The numbers that follow are not calculations or measurements: all are machine-learned estimates of what the specified method would give. Some random noise has been added.

The ML-r²SCAN functional places the relaxed separation work for an interface holding 1.3e15 hydrogen atoms per square centimetre between Co (0001) and Ta-terminated TaN (101̄1) (tungsten carbide structure) (remark: not checked against measurements) at 2.8 J/m2.
The ML-r²SCAN+rVV10 data give the work of separation for In (101) on NiSi (011) (MnP structure) with 1.2e15 atoms/cm² of chromium between them (remark: this method has passed no lab check, and failed one on pairs that react) as 2.51 J/m2.
The ML-r²SCAN+rVV10 work of adhesion (energy per area to part the interface into relaxed surfaces, leaving the impurity where the energy is lower) for an overlayer of Sn (100) on PtSi (210) (MnP structure) with nitrogen impurities at 3.7e14 cm⁻² at the buried interface (remark: this method has passed no lab check, and failed one on pairs that react) is 1.64 J/m2.
In this work, the relaxed work of separation (impurity left on the energetically preferred surface) for Ta₂C (011̄2) (anti-CdI2 structure) covered first with nitrogen at 0.86 monolayer coverage and then with Pd (111) (remark: this method has passed no lab check, and failed one on pairs that react) at the ML-r²SCAN+rVV10 level is 1.4 J/m2.
Note that the ML-r²SCAN+rVV10 relaxed work of separation (cost per unit area of detaching the film, with the impurity on the more favourable face) for the Os (0001)/PtCoO₂ (011̄2) (delafossite structure) junction incorporating carbon impurities at 7.2e14 cm⁻² (remark: this method has passed no lab check, and failed one on pairs that react) is 2.2 J/m2.
The ML-r²SCAN prediction for the impurity-modified work of separation of Ni₂B (112) (CuAl2 structure) covered first with fluorine at an areal density of 5.3 nm^-2 and then with NiAl (110) (remark: not checked against measurements) is 1.2 J/m2.
For the relaxed adhesion energy (work per area to split the interface, minimized over which surface keeps the impurity) for Na (110) bonded to Al₂O₃ (0001) (corundum structure) with oxygen at 10.2 atoms per nm² in between (remark: this method failed a lab check: a work of adhesion's change between two substrates), the ML-r²SCAN+rVV10 value is 1.7 J/m2.
According to ML-r²SCAN, the relaxed work of separation (impurity left on the energetically preferred surface) for B-terminated TaB₂ (0001) (aluminium diboride structure) coated with Pb (111), with manganese impurities at 2.7e14 cm⁻² at the boundary (remark: not checked against measurements) equals about 1.32 J/m2.
The predicted work of adhesion (energy per area to part the interface into relaxed surfaces, leaving the impurity where the energy is lower) for Pd (001) on In₂O₃ (110) (bixbyite structure) with 2.8 atoms of fluorine per square nanometre where the two meet (remark: this method failed a lab check: a work of adhesion's change between two substrates), using ML-r²SCAN+rVV10, is about 1.46 J/m2.
ML-r²SCAN+rVV10 puts the work of separation for TaN (110) (rock salt structure) coated with In (101), with carbon at an areal density of 13.8 nm^-2 at the boundary (remark: this method has passed no lab check, and failed one on pairs that react) at 1.2 J/m2.
The ML-r²SCAN data give the relaxed work of separation (impurity left on the energetically preferred surface) for the Pd (001)/HfO₂ (210) (polar orthorhombic hafnia structure) boundary decorated with 11.4 atoms of boron per square nanometre (remark: not checked against measurements) as 1.2 J/m2.
For the interfacial work of separation (both surfaces relaxed, impurity retained by the one that binds it more strongly) for W (110) in contact with SrO-terminated SrTiO₃ (001) (cubic perovskite structure) across an interface containing 1.2e15 manganese atoms per square centimetre (remark: not checked against measurements), the ML-r²SCAN value is 1.5 J/m2.
As for the Al₃Sc (111)/VSi-terminated V₃Si (001) (A15 structure) junction incorporating magnesium impurities at 8.4e14 cm⁻² (remark: this method has passed no lab check, and failed one on pairs that react), the relaxed work of separation with ML-r²SCAN+rVV10 comes out at 1.7 J/m2.
At the ML-r²SCAN+rVV10 level, the work of separation (relaxed separated slabs minus the joined interface, per unit area, with the impurity on its preferred side) for K (110) on Ti-terminated Ti₂AlN (0001) (211 MAX structure) with 11.3 silicon atoms per square nanometre between them (remark: this method has passed no lab check, and failed one on pairs that react) is about 1.27 J/m2.
The relaxed work of separation that ML-r²SCAN assigns to W (110) in contact with B-terminated ScB₂ (112̄1) (aluminium diboride structure) across an interface containing 3.6e14 nitrogen atoms per square centimetre (remark: not checked against measurements) is 3.85 J/m2.
